Calculated results with some random noise added

Q: What does approximate hybrid DFT (HSE06) give for the Mg(Zn)–F(O) pair in B4 ZnO?
A: The binding energy Eb for Fermi energy at the conduction band edge (energy released on pairing) is -0.08 eV.

Task: estimate the approximate hybrid DFT (HSE06) result for the Sn(In)–Si(Ga) pair in Ga1 In1 O4 Zn1 [#10] (ordered arrangement of the alloy atoms).
Answer: binding energy Eb for neutral defects (energy released on pairing) -0.65 eV